# Output of a DFT surrogate (not calculations)

With ML-HSE, we obtain for a native O interstitial (O_i) in Sr2SiO4 (space group No. 70) (remark: further charges may be stable) a transition level ε(-/0) measured from the VBM of 2.95 eV.